Estimated by a model fitted to DFT

Q: What does surrogate r2SCAN+rVV10 give for monoclinic Nb6C5 (11-1)/hexagonal MgB2 (10-11)?
A: The work per unit area to separate the interface into two free surfaces is 2.72 J/m^2.